ML estimates for known or invented materials.

amorphous Fe75B17Co8 by ML-r²SCAN (remark: a learned potential made the glass) => mass density (ρ) 7.49 g/cm^3
amorphous hafnium-tungsten-aluminum-silicon alloy (35 at.% Hf, 25 at.% W, 20 at.% Al and 20 at.% Si) by ML-r²SCAN (remark: a learned potential made the glass) => mass density (ρ) 11.61 g/cm^3
amorphous Ag14Te63Se23 by ML-r²SCAN+rVV10 (remark: a learned potential made the glass) => mass density (ρ) 6.09 g/cm^3
amorphous Fe58B27Hf15 by ML-r²SCAN (remark: a learned potential made the glass) => mass density (ρ) 9.06 g/cm^3
amorphous yttrium-iron-silicon-boron (22 at.% Y, 10 at.% Fe, 45 at.% Si and 23 at.% B) by ML-r²SCAN (remark: a learned potential made the glass) => mass density (ρ) 4.46 g/cm^3
a-Pb-Zr-Ti-Bi-O (cation ratio Pb:Zr:Ti:Bi = 71:12:9:8) by ML-r²SCAN+rVV10 (remark: a learned potential made the glass) => mass density (ρ) 7.56 g/cm^3
amorphous germanium-arsenic-tellurium-sulfur (35 at.% Ge, 18 at.% As, 24 at.% Te and 23 at.% S) by ML-r²SCAN+rVV10 (remark: a learned potential made the glass) => mass density (ρ) 4.55 g/cm^3
a-Al-Si-Hf-La-O (cation ratio Al:Si:Hf:La = 45:27:20:8) by ML-r²SCAN+rVV10 (remark: a learned potential made the glass) => mass density (ρ) 4.61 g/cm^3
a-Ga-Sn-Si-Ge-O (cation ratio Ga:Sn:Si:Ge = 34:34:20:12) by ML-r²SCAN+rVV10 (remark: a learned potential made the glass) => mass density (ρ) 4.96 g/cm^3
amorphous Co92Hf8 oxide by ML-r²SCAN+rVV10 (remark: a learned potential made the glass) => mass density (ρ) 6.24 g/cm^3
amorphous Fe75Zr25 by ML-r²SCAN (remark: a learned potential made the glass) => mass density (ρ) 7.39 g/cm^3
amorphous Si77B16Al7 oxynitride with 51% N by ML-r²SCAN+rVV10 (remark: a learned potential made the glass) => mass density (ρ) 2.63 g/cm^3
a-Ta-Ge-B-O (cation ratio Ta:Ge:B = 46:33:21) by ML-r²SCAN+rVV10 (remark: a learned potential made the glass) => mass density (ρ) 5.40 g/cm^3
amorphous Nb60Ti36Ba4 oxide by ML-r²SCAN+rVV10 (remark: a learned potential made the glass) => mass density (ρ) 4.32 g/cm^3
amorphous calcium-zirconium-magnesium-palladium alloy (41 at.% Ca, 40 at.% Zr, 11 at.% Mg and 8 at.% Pd) by ML-r²SCAN (remark: a learned potential made the glass) => mass density (ρ) 3.50 g/cm^3
amorphous iron-cobalt-zirconium alloy (68 at.% Fe, 19 at.% Co and 13 at.% Zr) by ML-r²SCAN (remark: a learned potential made the glass) => mass density (ρ) 7.71 g/cm^3
amorphous Ti37Hf35Fe28 oxide by ML-r²SCAN+rVV10 (remark: a learned potential made the glass) => mass density (ρ) 6.43 g/cm^3
a-(Te0.83Hf0.17)O2 by ML-r²SCAN+rVV10 (remark: a learned potential made the glass) => mass density (ρ) 5.99 g/cm^3
amorphous Hf75Co25 oxynitride with 24% N by ML-r²SCAN+rVV10 (remark: a learned potential made the glass) => mass density (ρ) 9.13 g/cm^3
a-Zn-Si-Ba-O (cation ratio Zn:Si:Ba = 39:33:28) by ML-r²SCAN+rVV10 (remark: a learned potential made the glass) => mass density (ρ) 4.49 g/cm^3
a-Sc-Hf-La-O (cation ratio Sc:Hf:La = 50:35:15) by ML-r²SCAN+rVV10 (remark: a learned potential made the glass) => mass density (ρ) 6.41 g/cm^3
amorphous zinc-yttrium-boron alloy (49 at.% Zn, 32 at.% Y and 19 at.% B) by ML-r²SCAN (remark: a learned potential made the glass) => mass density (ρ) 5.59 g/cm^3
amorphous tantalum-aluminum-phosphorus alloy (80 at.% Ta, 9 at.% Al and 11 at.% P) by ML-r²SCAN (remark: a learned potential made the glass) => mass density (ρ) 14.42 g/cm^3
amorphous Y-doped Na2O (6 cation % Y) by ML-r²SCAN+rVV10 (remark: a learned potential made the glass) => mass density (ρ) 2.97 g/cm^3